Formula; Symmetry; Theory; Result
monoclinic V2CaO6; C2/m; ML-hybrid DFT (HSE06); electronic dielectric constant 3.57
tetragonal Mn2NaF5; P4_2/nbc; ML-DFT (r2SCAN); high-frequency dielectric constant ε∞ (r2SCAN) 2.24
rhombohedral Ac2Cs3Br9; R-3c; ML-r2SCAN and r2SCAN+rVV10; electronic dielectric constant 2.98
rhombohedral LiPO3; R-3; ML-DFT (r2SCAN); electronic dielectric constant 2.71
Sr7Zn3O10; Pmmn; ML-DFT (r2SCAN); high-frequency dielectric constant ε∞ (r2SCAN) 3.76
rhombohedral Zr3AlF15; R-3c; ML-r2SCAN+U and HSE06; electronic dielectric constant 2.40
HfTiP2O10; R-3m; ML-DFT (r2SCAN); high-frequency dielectric constant ε∞ (r2SCAN) 3.85
orthorhombic NbAgRb2Se4; Fddd; ML-DFT (r2SCAN); high-frequency dielectric constant ε∞ (r2SCAN) 4.52
tetragonal In2AgSbTe2; I-4m2; ML-DFT (r2SCAN); high-frequency dielectric constant ε∞ (r2SCAN) 12.7
monoclinic Dy2O3; C2/m; ML-r2SCAN and HSE06; electronic dielectric constant 3.90
tetragonal MgKP; P4/nmm; ML-hybrid DFT (HSE06); electronic dielectric constant 5.35
monoclinic TiHgO3; Pc; ML-hybrid DFT (HSE06); electronic dielectric constant 5.98
tetragonal K2Si2O5; I4/m; ML-hybrid DFT (HSE06); electronic dielectric constant 2.23
CuV2O6; C2/m; ML-r2SCAN+U and HSE06; electronic dielectric constant 4.89
tetragonal SnRhLiS4; P4_2/mnm; ML-hybrid DFT (HSE06); electronic dielectric constant 7.26
tetragonal Ba2TeF2; I4/mmm; ML-DFT (r2SCAN); electronic dielectric constant 4.16